- Mg2TeS in P-4m2: ML-r2SCANh, of the electrons alone, at long wavelengths index of refraction 2.10
- orthorhombic K₃AgO₂ in Ibam, No. 72: ML-r2SCAN electronic polarizability 13.0 Å³ per formula unit
- triclinic Hf₂Zr₃TiB₁₂ in P1̄, No. 2: ML-r2SCAN product of resistivity and mean free path 23.4 ×10⁻¹⁶ Ω m²
- monoclinic Ca₃Si₂O₇ in P2₁/c, No. 14, at 300 K: ML-r2SCAN 100 × τ_4ph⁻¹/τ_total⁻¹ for heat-carrying modes 16.1